Properties predicted by machine learning for known or invented materials (not simulated directly):

With ML-r²SCAN, we obtain for the ScAg2Si2 (101) surface (I4/mmm) a γ_surf of 1.2 J m⁻².
Calculations on RhAs2O6 (P42/mnm) with ML-r²SCAN yield a predicted electronic band gap of 0.0 eV.
Calculations on Sn_{Ga} in BaAu3GaS4 (P-1) (at the chemical potential limit most favorable to the defect) with ML-r2SCAN with HSE06 band edges (remark: further charges may be stable) yield a formation energy with the Fermi level at midgap of 0.8 eV.
Calculations on thorium molybdate (P-3m1) (carriers: holes) with ML-HSE06 with spin-orbit coupling where it matters, averaged at 300 K, over all directions yield a direction-averaged hole mass from HSE06 of 5 m0.
Calculations on the interface between TiIn and a-HfO2 with ML-r²SCAN (remark: a learned potential made the glass; this method failed a lab check) yield an eWF of 3.7 eV.
Calculations on the Cr7Tc (01-12) surface (R-3m) with ML-RPBE yield a RPBE-calculated hydrogen adsorption energy ΔE_H* of -0.7 eV.
Calculations on the (100) surface of BaNiZn2Ga (P4/mmm) with ML-r²SCAN yield a CH3 adsorption energy using the regularized-restored SCAN (r²SCAN) functional of 0.4 eV.
With ML-r2SCAN+rVV10 with HSE06 band edges, we obtain for monolayer arsenene on Y(10-10) (remark: this method failed a lab check) an n-type Schottky barrier of 1.3 eV.
With ML-HSE06, we obtain for N_{O} in tin dioxide (Pbcn) (remark: further charges may be stable) an acceptor ionization energy (0/-1) of 2.8 eV.
With ML-r2SCAN+rVV10, we obtain for amorphous Sb0.28Te0.07Se0.65 (remark: a learned potential made the glass) an energy of formation ΔE_f of -0.1 eV per atom.
With ML-r2SCAN+rVV10 with HSE06 band edges, we obtain for Fm-3m Cu(111) on Fm-3m LaP(100) (remark: this method failed a lab check) an n-type Schottky barrier of -0.5 eV.
With ML-r²SCAN, we obtain for La3BeSnS7 (P-1) a predicted electronic band gap of 1.0 eV.